These calculated values have been blurred a little, so none is exact.

[approximate HSE06] The shift of the band offsets (In0.5Al0.5As less In0.5Ga0.5As) for N substituting for As at the In<sub>0.5</sub>Al<sub>0.5</sub>As/In<sub>0.5</sub>Ga<sub>0.5</sub>As(001) heterointerface (sheet concentration of 1.44×10¹⁴ atoms/cm²) is about 0.0 eV.
The approximate HSE06 (Ansatz, on a learned potential's structure, coarse mesh) result for the segregation energy per defect of a Σ13(510) molybdenum grain boundary containing one vacancy at the spacious site and another at the compressed site is about -2.9 eV.
The short answer is that the approximate HSE06 binding energy (positive if they attract) (between neutral defects) for Ge on Si's site next to Mg on Si's site in 4H-SiC (P63mc) is about -0.3 eV.
Modelling the boron dopant replacing silicon at site 1 of atomic plane 2 (coordinated by 4 Si) at the interface between silicon and amorphous Ti<sub>0.50</sub>Si<sub>0.50</sub>, sample 14 with approximate r²SCAN (VASP, unrelaxed, k points: 2), one finds that the segregation energy from the bulk is -0.5 eV.
The approximate r²SCAN result for the segregation energy (from the interior of Si0.25Ge0.75) of substitutional Al on Ge or Si sites at the Ge/Si<sub>0.25</sub>Ge<sub>0.75</sub>(001) interface (sheet concentration of 0.79×10¹⁴ atoms/cm²) (remark: the alloy is an ordered stand-in) is -0.18 eV.
The shift of the electron barrier that approximate r²SCAN (VASP, relaxed) assigns to the antimony dopant replacing silicon at site 1 of atomic plane 2 (coordinated by 4 Si) at the interface between silicon and amorphous Ti<sub>0.50</sub>Si<sub>0.50</sub>, sample 15 is about -0.27 eV.
Approximate r²SCAN | the interface between the Si<sub>0.5</sub>Ge<sub>0.5</sub> film and the Si(111) substrate (remark: the alloy is an ordered stand-in) | conduction band offset (Si0.5Ge0.5 less Si) | about 0.07 eV
Density functional theory with approximate r²SCAN+rVV10 puts the work of separation for CoAl<sub>2</sub>O<sub>4</sub>(110) [Fd-3m] with an YSi(001) [Cmcm] overlayer (remark: this method failed a lab check: work of separation) at 1.3 J/m².
Going by approximate r²SCAN+rVV10 with HSE06 band edges, the valence offset (film less substrate) for Ba<sub>2</sub>TiO<sub>4</sub>(10-1) [P2<sub>1</sub>/c] covered by CuGaSe<sub>2</sub>(110) [I-42d] should be about 2.64 eV.
With approximate HSE06 + SOC, the hole barrier from the first layer into the second for the Mg<sub>0.375</sub>Hg<sub>0.625</sub>Te–CdTe heterointerface, coherently strained to (110)-oriented CdTe is -0.1 eV.
In the case of the Cu-Mg pair (Cu<sub>i</sub>–Mg<sub>Si</sub>) in α-quartz silicon dioxide (remark: the host may rearrange around Mg_Si–Cu_i(-3); Mg_Si–Cu_i(-3) may not be converged; Mg_Si–Cu_i can rearrange into a lower defect), the transition level above valence band (-1/-3) from approximate PBE0 is about 7.81 eV.
Approximate HSE06 valence band offset (InAs less GaSb) for the interface of InAs on GaSb(001): about -0.31 eV.
Density functional theory with approximate HSE06 puts the shift of the band offsets (In0.5Ga0.5P less GaAs) for Bi_As or Bi_P at the In<sub>0.5</sub>Ga<sub>0.5</sub>P/GaAs(001) interface (sheet concentration of 1.56×10¹⁴ atoms/cm²) at about 0.0 eV.
Based on approximate HSE06, the segregation energy (from the interior of GaN) for Be_Al or Be_Ga at the AlN/GaN(0001) interface (sheet concentration of 2.85×10¹⁴ atoms/cm²) is estimated at about 0.04 eV.
[approximate HSE06] The top of the highest hop in which the guest moves for Y-vacancy-assisted migration of Y-site In in rhombohedral yttrium oxyfluoride (-3 charge state) is about 1.6 eV.
